# Estimates from a network trained on simulations for possibly hypothetical materials (not simulated directly)

When the Ga0.5In0.5As/AlP interface, coherently strained to (001)-oriented GaAs0.125P0.875 is calculated with ML-HSE06 + spin-orbit coupling (remark: this method failed a lab check), the conduction band offset ΔEc (positive if lower in the first layer) is -0.05 eV.
When In vacancy (Va_In) diffusion in In3Au2 in #148 (path: the easiest) is calculated with ML-r²SCAN on a learned potential's paths, the Em is 0.48 eV.
We ran ML-r²SCAN+rVV10 with HSE06 band edges on a hexagonal Ti2GaN(0001) contact on cubic NbFeSb(110) (remark: this method failed a lab check) and found that its φBn is 0.43 eV.
When GaVO4 in #131 is calculated with ML-r²SCAN+rVV10, the E_form is -2.28 eV per atom.
We ran ML-r²SCAN+U on FeCuNiP3O12 in #149 (remark: without LO-TO splitting) and found that its maximum zone-center phonon frequency (no LO-TO splitting) is 1097 cm⁻¹.
When selenium in molybdenum at 600 K is calculated with ML-r2SCAN, the ΔG_seg (bulk → GB) is -1.47 eV.
When the (331) surface of Ac2HgZn in Fm-3m is calculated with ML-r2SCAN, the surface energy is 0.77 J/m2.
When a-Hf27.2Ca11.1O53.6N8 is calculated with ML-r2SCAN (remark: a learned potential made the glass), the εs is 18.1.
We ran ML-r2SCAN on Ni2FeSbO6 in I4/m and found that its low-frequency dielectric constant is 14.7.
We ran ML-HSEsol on LiBaAlP2 in #14 and found that its estimated band gap Eg is 1.58 eV.
We ran ML-r²SCAN+rVV10 on an Al(110) contact to monolayer PtS2 and found that its ideal work of separation (unrelaxed) is 1.01 J/m2.
When a neutral Te vacancy in Ag2CdGeTe4 in Pmn21 (Te-rich) is calculated with ML-r²SCAN+rVV10, the defect formation enthalpy ΔHf is 1.56 eV.